ML estimates (not simulated directly):

ML-r²SCAN predicts that a neutral fluorine vacancy (V<sub>F</sub>) in Ba<sub>4</sub>SnF<sub>10</sub> in I4/m, tetragonal (F-rich regime) has a formation enthalpy of 6.09 eV.